Neural-network predictions for real and hypothetical materials.

[ML-r2SCAN+rVV10] melt-quenched amorphous GaGeTeSe (atomic ratio Ga:Ge:Te:Se = 13:26:15:46) (remark: a learned potential made the glass): E-modulus = 25.1 GPa
[ML-r2SCAN+rVV10] melt-quenched amorphous GeSiTeSe (atomic ratio Ge:Si:Te:Se = 44:14:18:24) (remark: a learned potential made the glass): E-modulus = 37.3 GPa
[ML-r2SCAN] a-FeCoK (atomic ratio Fe:Co:K = 60:24:16) (remark: a learned potential made the glass; the modulus is about 15% above a fully relaxed glass's): E-modulus = 62 GPa
[ML-r2SCAN+rVV10] melt-quenched amorphous Ta27.83Hf0.86O71.31 (remark: a learned potential made the glass): E-modulus = 93 GPa